Surrogate-model predictions

When the Mn interstitial carrying total charge +1 in monoclinic ZrO2 is calculated with ML-predicted HSE06, the kinetic barrier to long-range diffusion is 2.88 eV.